Machine-learning estimates, not calculations

baddeleyite-type HfO2, S–Fe defect pair (S_O–Fe_i) by ML-estimated HSE06 hybrid DFT → complex binding energy (neutral defects, positive if bound) 0.46 eV
hexagonal La2O3, Be–Zr defect pair (Be_La–Zr_La) by estimated HSE06 hybrid DFT → complex binding energy (neutral defects, positive if bound) 4.16 eV
4H-SiC (P6_3mc), Sc–Te defect pair (Sc_Si–Te_C) by ML-HSE06 hybrid DFT → complex binding energy (neutral defects, positive if bound) 2.88 eV
quartz (SiO2) (P3_221), F–Na defect pair (F_O–Na_i) by ML-HSE06 hybrid DFT → complex binding energy (F_O^1- + Na_i^1+ → (F_O-Na_i)^0, positive if bound) 1.71 eV
CaF2 (Fm-3m), Si on Ca's site next to a vacancy of F by ML-HSE06 hybrid DFT → complex binding energy (EF at the CBM, positive if bound) 1.21 eV
tetragonal GeO2, In–Fe defect pair (In_Ge–Fe_i) by surrogate HSE06 hybrid DFT → complex binding energy (neutral defects, positive if bound) 3.76 eV
MgO, vacancy–Ni defect pair (V_O–Ni_i) by ML-estimated HSE06 hybrid DFT → complex binding energy (V_O^0 + Ni_i^1+ → (V_O-Ni_i)^1+, positive if bound) 1.27 eV
alpha-Al2O3 (R-3c), Ca on Al's site next to Sr on Al's site by ML-estimated HSE06 hybrid DFT → complex binding energy (Ca_Al^1- + Sr_Al^0 → (Ca_Al-Sr_Al)^1-, positive if bound) 0.52 eV
GaSb, P–Si defect pair (P_Ga–Si_Sb) by ML-estimated HSE06 hybrid DFT → complex binding energy (EF at the CBM, positive if bound) 0.23 eV
Si, Li–Li defect pair (Li_i–Li_i) by surrogate HSE06 hybrid DFT → complex binding energy (EF at midgap, positive if bound) -0.39 eV
InGaZnO4 (P2/m), Li–Cr defect pair (Li_Zn–Cr_i), an ordered alloy by surrogate HSE06 hybrid DFT → complex binding energy (Li_Zn^1- + Cr_i^3+ → (Li_Zn-Cr_i)^2+, positive if bound) 1.89 eV
GaN, F–Sn defect pair (F_N–Sn_Ga) by ML-predicted HSE06 hybrid DFT → complex binding energy (EF at the VBM, positive if bound) -1.38 eV